AlZn<sub>5</sub>Cu<sub>4</sub>Au in P4mm
functional: ML-r²SCAN
bulk modulus K: 130 GPa